A fitted model's guesses for materials that may not exist (not calculations).

At the ML-r2SCAN level, MgIrPdZn (space group F-43m) shows an unscreened plasma frequency of 6.2 eV.
According to ML-r2SCAN, the Ge(110)/TiCr₂ interface has a specific interface energy γi of 0.3 J/m^2.
According to ML-B3LYP, Ti2Tl6SnTe3O15 (space group P-31m) has an electronic part of the relative permittivity (εel) of 5.1.
According to ML-r2SCAN+rVV10, As₀.₀₄Sb₀.₃₁Te₀.₂Se₀.₄₅ glass (remark: a learned potential made the glass) has a mass density (ρ) of 5.3 g/cm³.
According to ML-r2SCAN, the (331) surface of ScZn4Au (space group F-43m) has a specific surface energy of 1.2 J/m^2.
According to ML-r2SCAN+rVV10, Re(0001) on MnP-structured IrSi(010) (remark: this method failed a lab check) has an interface separation energy of 4.6 J/m^2.
At the ML-r2SCAN level, KLa₂O₄Rb (space group R-3m, rhombohedral) shows a shear elastic modulus of 34 GPa.
At the ML-HSE06+SOC level, In₀.₈₁₂₅Al₀.₁₈₇₅As₀.₈₁₂₅Sb₀.₁₈₇₅/In₀.₆₈₇₅Al₀.₀₆₂₅Ga₀.₂₅As₀.₇₅Sb₀.₂₅, strained to InAs₀.₁₈₇₅P₀.₈₁₂₅ (001) (remark: this method failed a lab check) shows a valence band offset (In₀.₈₁₂₅Al₀.₁₈₇₅As₀.₈₁₂₅Sb₀.₁₈₇₅ relative to In₀.₆₈₇₅Al₀.₀₆₂₅Ga₀.₂₅As₀.₇₅Sb₀.₂₅) of -0.1 eV.